Output of a DFT surrogate for known or invented materials:

[ML-DFT (r2SCAN)] ZnSmAsO (#129), calculated at 300 K: phonon thermal conductivity parallel to c = 3.0 W m⁻¹ K⁻¹
[ML-DFT (r2SCAN)] Tl₂SrO₄ (#63), calculated at 300 K: phonon thermal conductivity parallel to c = 3.5 W m⁻¹ K⁻¹
[ML-DFT (r2SCAN)] GaCaH₅ (#62), calculated at 300 K: phonon thermal conductivity parallel to c = 1.7 W m⁻¹ K⁻¹
[ML-DFT (r2SCAN)] Bi₂LaO₄I (#123), calculated at 300 K: phonon thermal conductivity parallel to c = 1.1 W m⁻¹ K⁻¹
[ML-r2SCAN+rVV10] Mg5BeCu4Si2Te8Se4 (Fmm2), at 300 K: phonon thermal conductivity parallel to c = 3.1 W m⁻¹ K⁻¹
[ML-DFT (r2SCAN)] stannite-type ZnAg₂GeS₄, calculated at 300 K: phonon thermal conductivity parallel to c = 0.8 W m⁻¹ K⁻¹
[ML-DFT (r2SCAN)] NdLi₁₀N₃Cl₄ (#29), calculated at 300 K: phonon thermal conductivity parallel to c = 1.3 W m⁻¹ K⁻¹
[ML-r2SCAN+rVV10] Rb₂Si₂S₅ (#21), calculated at 300 K: phonon thermal conductivity parallel to c = 0.5 W m⁻¹ K⁻¹